Calculated results with some random noise added

When Sn_In-V_Ga in InGaZnO4 (P2/m, monoclinic) (alloy with ordered site occupancy) is calculated with approximate HSE06 (remark: the host may rearrange around v_Ga(0); v_Ga can rearrange into a lower defect), the E_b (neutral defects, isolated defects minus complex) is 1.82 eV.
When Be_Al-Te_As in zinc blende AlAs is calculated with approximate HSE06, the E_b (neutral defects, isolated defects minus complex) is 2.51 eV.
We ran approximate HSE06 on Sr_Zr-Ta_Zr in monoclinic ZrO2 (remark: the host may rearrange around Sr_Zr(0)) and found that its E_b (neutral defects, isolated defects minus complex) is 3.1 eV.
We ran approximate HSE06 on Hf_Si-Hf_Si in beta-Si3N4 (P6_3/m, hexagonal) and found that its E_b (neutral defects, isolated defects minus complex) is 0.03 eV.